Machine-learning estimates, not calculations

formula, space group, system, functional, remark, result
zinc-blende GaAs, -, nearest-neighbor pair of Ga replacing an As atom and F in place of one As atom, ML-predicted HSE06, shallow levels aren't counted, thermodynamic charge transition level (0/-2) from the valence band 1.16 eV
wurtzite AlN, P63mc, lithium in place of one aluminum atom next to interstitial nickel, estimated HSE06, shallow levels aren't counted, ε(+1/0) above the valence band maximum 0.9 eV
cubic BN, -, Mg substituting for B with the C_i defect as its nearest neighbour, surrogate HSE06, shallow levels aren't counted, -1/-2 thermodynamic level (from VBM) 4.97 eV
diamond cubic Si, -, nearest-neighbour configuration of the Sc-on-Si substitution and one F atom in an interstitial position, ML-predicted HSE06, shallow levels aren't counted, transition level above valence band (+1/0) 0.06 eV
β-Si3N4, -, substitutional Y on the Si site and Be occupying one Si site side by side, ML-predicted HSE06, shallow levels aren't counted, location of ε(+1/0) above the valence band edge 0.33 eV
4H-SiC, -, Au-on-C substitution directly beside the V_Si defect, surrogate HSE06, shallow levels aren't counted, ε(0/-1) − E_V 1.42 eV
rutile GeO2, -, one Al atom in place of a host Ge atom immediately neighbouring a single Te atom replacing O, ML-estimated HSE06, shallow levels aren't counted, ε(+5/+3) above the valence band maximum 0.2 eV
"SiGe, ordered as zinc blende (the real alloy is random)", -, F on Ge's site next to Sr on Si's site, ML-predicted HSE06, shallow levels aren't counted, transition level above valence band (0/-1) 0.79 eV
InGaZnO4, P2/m, "Nb substituting for Zn directly beside the Cr_i defect, an ordered alloy", ML-estimated HSE06, shallow levels aren't counted, thermodynamic charge transition level (+5/+3) from the valence band 1.39 eV
monoclinic HfO2, -, single La atom replacing Hf directly beside an empty Hf lattice site, ML-estimated HSE06, shallow levels aren't counted, location of ε(-3/-5) above the valence band edge 2.56 eV
2H-WS2, P63/mmc, missing S atom beside Cl on the S site, surrogate HSE06, shallow levels aren't counted, +1/0 charge-state transition energy above the VBM 0.49 eV
beta-Ga2O3, C2/m, Ge on Ga's site next to interstitial C, ML-HSE06, shallow levels aren't counted, (+2/+1) level measured from the valence band maximum 2.81 eV
alpha-quartz SiO₂, #154, vanadium interstitial complexed with a Ge dopant on a Si site, ML-estimated HSE06, shallow levels aren't counted, (0/-1) CTL above the VBM 6.22 eV
HfZrO4, Pc, "Ca_Zr-Ga_O complex, an ordered alloy", estimated HSE06, shallow levels aren't counted, -3/-4 charge-state transition energy above the VBM 4.6 eV
hexagonal La2O3, -, Cd on the La sublattice paired with Te occupying one O site at nearest-neighbour distance, ML-estimated HSE06, shallow levels aren't counted, ε(+5/+3) − E_V 0.99 eV
monoclinic ZrO2, -, nearest-neighbour configuration of the Cu interstitial and one O atom in an interstitial position, estimated HSE06, shallow levels aren't counted, transition level for -1/-3 relative to the VBM 4.97 eV
wurtzite ZnO, -, C_O substitutional defect with one H atom in an interstitial position as its nearest neighbour, ML-estimated HSE06, shallow levels aren't counted, +5/+3 level relative to the VBM 0.02 eV
fluorite CaF2, -, Ni replacing a Ca atom next to a F atom at an interstitial site, ML-HSE06, shallow levels aren't counted, -1/-2 charge-state transition energy above the VBM 6.79 eV
wurtzite GaN, -, extra C atom between lattice sites as a nearest neighbour of Fe occupying one Ga site, surrogate HSE06, shallow levels aren't counted, 0/-1 ionization level above the VBM 2.57 eV
2H-MoS2, P63/mmc, complex of a vacancy on the Mo sublattice and the Ga-on-Mo substitution at nearest-neighbour separation, ML-estimated HSE06, shallow levels aren't counted, ε(0/-1) referenced to the valence band edge 0.29 eV
bixbyite In2O3, Ia-3, F on O's site next to Te on O's site, ML-estimated HSE06, shallow levels aren't counted, thermodynamic +5/+3 level above the valence band 0.49 eV
diamond, -, In_C-Te_C pair, surrogate HSE06, shallow levels aren't counted, transition level for +1/0 relative to the VBM 4.1 eV
HfSiO4, I41/amd, nearest-neighbour pair of a single F interstitial and substitutional Na on the Hf site, ML-estimated HSE06, shallow levels aren't counted, 0/-1 level relative to the VBM 0.98 eV
cuprite Cu2O, -, nearest-neighbor pair of Te in place of one O atom and a Ga_Cu substitution, ML-predicted HSE06, shallow levels aren't counted, transition level above valence band (+1/0) 1.23 eV
α-Al2O3, -, complex of Zn substituting for Al and Re substituting for Al at nearest-neighbour separation, surrogate HSE06, shallow levels aren't counted, ε(+1/0) above the valence band maximum 3.38 eV
bixbyite Sc2O3, -, nearest-neighbour pair of the Al_Sc substitutional defect and one Co atom in an interstitial position, surrogate HSE06, shallow levels aren't counted, thermodynamic charge transition level (+1/0) from the valence band 4.75 eV
Si2N2O, Cmc21, P at an O site beside C at an O site, ML-HSE06, shallow levels aren't counted, location of ε(+1/0) above the valence band edge 1.64 eV